amorphous Ge45Ta38Y14Si3 oxide by ML-r²SCAN with HSE06's shift (remark: a learned potential made the glass; this method failed a lab check) => predicted Tauc band gap 5.03 eV
C9H3N3 in P21 by ML-DFT-r2SCAN => electronic part of the relative permittivity (ε$_{el}$) 3.24
Li4WS5 in C2/c, (110) surface, from the bulk band edges by ML-DFT-r2SCAN => ionization potential (IP) 5.71 eV
glassy gallium titanium oxynitride (Ti/(Ga+Ti) = 0.49, N/(N+O) = 0.27) by ML-DFT-r2SCAN (remark: a learned potential made the glass) => predicted electronic gap counting tail states 2.34 eV